Surrogate-model predictions

Formula & Space group & System & Theory & Remark & Result \\
\hline
rutile TiO$_{2}$ & - & Cu–K complex ($\mathrm{Cu_{Ti}}$–$\mathrm{K_{i}}$) & estimated HSE06 hybrid DFT & shallow levels aren't counted & transition level below conduction band (0/-1) 2.21 eV \\
4H-SiC & - & Be–Na complex ($\mathrm{Be_{i}}$–$\mathrm{Na_{i}}$) & estimated HSE06 hybrid DFT & - & binding energy (positive if they attract) (Fermi level at mid-gap) -0.4 eV \\
Ge & - & F–N complex ($\mathrm{F_{i}}$–$\mathrm{N_{i}}$) & ML-predicted HSE06 hybrid DFT & - & binding energy (positive if they attract) (between neutral defects) 1.59 eV \\
rutile GeO$_{2}$ & P4$_{2}$/mnm & O-vacancy-assisted migration of O-site Te, net charge 0 & surrogate r2SCAN meta-GGA & - & migration barrier 3.85 eV \\
h-BN & P6$_{3}$/mmc & Al–Hf complex (AlB–HfB) & estimated HSE06 hybrid DFT & shallow levels aren't counted & transition level above valence band (0/-1) 4.1 eV \\
zinc-blende GaAs & F-43m & Sb on Ga's site next to interstitial Be & ML-predicted HSE06 hybrid DFT & - & binding energy (positive if they attract) (between neutral defects) 0.41 eV \\
HfO2 & Pca21 & Br on O's site next to interstitial N & surrogate HSE06 hybrid DFT & - & binding energy (positive if they attract) (Fermi level at the host's own trapped hole's level) -1.74 eV \\
MgO & - & Sn–Ni complex ($\mathrm{Sn_{Mg}}$–$\mathrm{Ni_{i}}$) & ML-predicted HSE06 hybrid DFT & shallow levels aren't counted & transition level above valence band (0/-1) 6.22 eV \\